# Neural-network predictions for real and hypothetical materials (not first-principles results)

Calculations on orthorhombic CrLa3S6 [#58] (temp. 300 K) with ML-r2SCAN yield an isotopically pure κph of 2.45 W/(m K). Calculations on monoclinic Np3MgRbKO12 [#10] with ML-r2SCAN yield an isotopically pure average lattice thermal conductivity at 300 K (r2SCAN, BTE) of 1.95 W/(m K). With ML-r2SCAN, we obtain for orthorhombic MgB4O7 [#45] (temp. 300 K) an isotopically pure κph of 22.3 W/(m K). With ML-r2SCAN, we obtain for Zr2HfO6 [P42/mnm] an isotopically pure average lattice thermal conductivity at 300 K (r2SCAN, BTE) of 11.4 W/(m K).